Estimates for ideal, clean interfaces

Compound; Method; Remark; Result
Al(111)/Co2FeAl(111) interface; ML-predicted r2SCAN+rVV10; -; work of separation per unit area 4.27 J/m²
Ti3SiC2(0001)/ZnGeN2(100) interface; ML-predicted r2SCAN+rVV10; this method failed a lab check: work of separation; work of separation per unit area 4.21 J/m²
HfN(100)/MgGeAs2(110) interface; ML-predicted r2SCAN+rVV10; this method failed a lab check: work of separation; work of separation per unit area 1.6 J/m²
PtAl(110)/CsCl(110) interface; ML-predicted r2SCAN+rVV10; this method failed a lab check: work of separation; work of separation per unit area 0.59 J/m²
Co(0001)/MgSiN2(100) (β-NaFeO2 structure) stack; ML-predicted r2SCAN+rVV10; this method failed its lab check; interface separation energy 2.37 J/m²
Ag3Sn(100)/BaCu2O2(100) interface; ML-predicted r2SCAN+rVV10; this method failed a lab check: work of separation; work of separation per unit area 0.99 J/m²
P63/mmc Dy(0001) on Pm-3m RuAl(110); ML-predicted r2SCAN+rVV10; -; work of separation per unit area 3.78 J/m²
Ti5Si3(10-10)/MgTiO3(10-14) interface; ML-predicted r2SCAN+rVV10; this method failed a lab check: work of separation; work of separation per unit area 2.73 J/m²
V3Ge(100)/CaS(100) interface; ML-predicted r2SCAN+rVV10; this method failed a lab check: work of separation; work of separation per unit area 1.19 J/m²
YGe3(021)/Ti(0001) interface; ML-predicted r2SCAN+rVV10; -; work of separation per unit area 3.35 J/m²
Ca(111)/ScGe(010) interface; ML-predicted r2SCAN+rVV10; -; work of separation per unit area 1.2 J/m²
bcc W(110)/Ti2O(10-10) interface; ML-predicted r2SCAN+rVV10; -; work of separation per unit area 5.34 J/m²
Er(10-10)/CaS(100) interface; ML-predicted r2SCAN+rVV10; this method failed a lab check: work of separation; work of separation per unit area 0.92 J/m²
Ir(001)/Ta2O5(111) (B-type pentoxide structure) stack; ML-predicted r2SCAN+rVV10; this method failed a lab check: a work of adhesion's change between two substrates; interface separation energy 1.39 J/m²
Ba3P2O8(0001)/Ba2MgWO6(111) interface; ML-predicted r2SCAN+rVV10; -; work of separation per unit area 1.55 J/m²
Fe(110)/Xe(100) interface; ML-predicted r2SCAN+rVV10; this method failed a lab check: work of separation; work of separation per unit area 0.25 J/m²
Cmcm Gd3NbO7(010) on Pbca HfO2(010); ML-predicted r2SCAN+rVV10; -; work of separation per unit area 2.19 J/m²
Pnma Ir3Si4(100) on P6/mmm BaAg5(10-10); ML-predicted r2SCAN+rVV10; -; work of separation per unit area 2.14 J/m²
MgPd(111)/KZnF3(110) interface; ML-predicted r2SCAN+rVV10; this method failed a lab check: work of separation; work of separation per unit area 1.1 J/m²
Li(110)/Ca2V2O7(100) interface; ML-predicted r2SCAN+rVV10; this method failed a lab check: work of separation; work of separation per unit area 1.71 J/m²
Re(0001)/NaCl(110) (rock salt structure) stack; ML-predicted r2SCAN+rVV10; this method failed a lab check: a work of adhesion's change between two substrates; interface separation energy 0.54 J/m²
Fm-3m LaS(100) on Pm-3m TbHg(100); ML-predicted r2SCAN+rVV10; -; work of separation per unit area 1.58 J/m²
Ru(0001)/TiAl-ended Ti3AlN(001) (antiperovskite structure) stack; ML-predicted r2SCAN+rVV10; this method has passed no lab check, and failed one on pairs that react; interface separation energy 4.7 J/m²
NbPd3(001)/SrMoO4(001) interface; ML-predicted r2SCAN+rVV10; this method failed a lab check: work of separation; work of separation per unit area 2.17 J/m²
In(101)/cubic GaN(111)A interface; ML-predicted r2SCAN+rVV10; this method failed a lab check: work of separation; work of separation per unit area 2.25 J/m²
MnPt(101)/Ir(110) interface; ML-predicted r2SCAN+rVV10; -; work of separation per unit area 4.5 J/m²
CuGaTe2(110)/ZnSnAs2(110) interface; ML-predicted r2SCAN+rVV10; -; work of separation per unit area 1.24 J/m²
LaInO3(110)/MoSe2(0001) interface; ML-predicted r2SCAN+rVV10; -; work of separation per unit area 0.36 J/m²
Gd2BiO2(001)/Er2O2Se(01-11) interface; ML-predicted r2SCAN+rVV10; this method failed a lab check: work of separation; work of separation per unit area 1.69 J/m²
CaGeN2(110)/cubic ZnS(110) interface; ML-predicted r2SCAN+rVV10; -; work of separation per unit area 0.99 J/m²
LaZn5(10-10)/SrS(100) interface; ML-predicted r2SCAN+rVV10; this method failed a lab check: work of separation; work of separation per unit area 0.95 J/m²
ZnWO4(110)/ScAl3C3(0001) interface; ML-predicted r2SCAN+rVV10; -; work of separation per unit area 2.88 J/m²